amorphous Si72Y21B7 oxide; ML-r2SCAN+rVV10 (remark: a learned potential made the glass); formation energy -3.11 eV/atom
Ge (Fm-3m), isolated Rh solute atom; ML-r²SCAN; heat of solution from its element -0.48 eV
BaC2 (C2/m); ML-r²SCAN; electronic permittivity by r2SCAN 3.42
Bi2Se3(0001) covered by AlB2(0001); ML-r2SCAN+rVV10 (remark: this method failed a lab check); work of separation 0.45 J/m²
amorphous Hf0.65La0.24Nb0.11Ox; ML-r2SCAN with HSE06's shift (remark: a learned potential made the glass; this method failed a lab check); predicted Tauc gap 4.66 eV
Cu2GaHfYO8 (P-1); ML-r2SCAN+U; shear modulus 79 GPa
amorphous Nb64Al36 oxide; ML-r2SCAN+rVV10 (remark: a learned potential made the glass); density 4.04 g/cm³
GeS2 (P2_1/c), P atom occupying a S lattice site (P(S)); ML-r2SCAN+rVV10 with HSE06 band edges (remark: further charges may be stable); transition level above valence band (+1/0) 1.20 eV
Zn2Ti3Ta6N15 (Cmc2_1); ML-r²SCAN (remark: without LO-TO splitting); highest zone-center phonon frequency 806 cm⁻¹
VAlBa4O8 (Pc); ML-HSE06; predicted band gap 4.34 eV
amorphous In0.41Sn0.24Ga0.22Zn0.13Ox; ML-r2SCAN+rVV10 (remark: a learned potential made the glass); Young's modulus 113 GPa
GaPO4 (Cmcm), F atom occupying an O lattice site (F(O)); ML-DD-RSH-CAM (remark: further charges may be stable); transition level above valence band (0/-1) 6.49 eV
Zr2SrBaSeS5 (P2_1/m), Sr self-interstitial (Sr(i)); ML-r2SCAN with HSE06 band edges (remark: further charges may be stable); transition level above valence band (0/-1) 1.71 eV
Sc2Au2Ge (P4/mbm), (100) surface; ML-r²SCAN; work function 4.27 eV
amorphous Ti43Al37Nb20 oxide; ML-r2SCAN+rVV10 (remark: a learned potential made the glass); density 3.90 g/cm³
amorphous Al51Si25Mg24 oxide; ML-r2SCAN+rVV10 (remark: a learned potential made the glass); Young's modulus 117 GPa